Estimates, from a fitted model

ML-estimated atomic volume Ω [Å³/atom]:
WGaLa3O9: 13.05
triclinic Cs2Te2W2O13 (P-1): 15.47
ZnCrS4: 19.43
orthorhombic NF4CdCl3 (Pnma): 19.82
Rb2VF6: 16.70
HMn6Ge6: 13.42
BaAs2HF13: 14.17
HgYRbSe3: 29.2